Estimates from a network trained on simulations for known or invented materials (not simulated directly):

With ML-DFT-r2SCAN, we obtain for Ca₂Y₁₀Ga₂Sb₃Se₇ in Cmcm, #63 a predicted VBM–CBM gap of 0.00 eV.

Calculations on Li₄PbNiO₆ in C2, #5 with ML-r²SCAN+U yield an effective mass of a hole (m*h) of 2.88 m_e.

Calculations on Fm-3m BaS(100) on P4/nmm SrTiN2(001) with ML-r²SCAN+rVV10 with HSE06 band edges yield a valence band offset (BaS relative to SrTiN₂) of -1.28 eV.

With ML-DFT-r2SCAN, we obtain for the Ca impurity in Mo at T = 600 K an intergranular segregation free energy of -1.48 eV.

Calculations on interstitial Fe (Feᵢ) diffusion in FeSnS₄ in C2/m, #12 (ion charge: 3, path: the easiest) with ML-HSE06 on a learned potential's paths yield an activation barrier for hopping of 1.06 eV.

Calculations on Ba₂PdGa in P2₁/m, #11 with ML-DFT-r2SCAN yield a bare plasma frequency ωpl of 2.58 eV.

Calculations on the (210) surface of YCu2Ge in Fm-3m with an ML model of the study of adsorption in HSE06 (starting from r²SCAN+rVV10's structures) yield a HSE06-calculated oxygen adsorption energy ΔE_O of -1.49 eV.

With ML-DFT-r2SCAN, we obtain for the (10-13) surface of Zr4SrAg3 in P63/mmc an Ead of H using r²SCAN of -1.11 eV.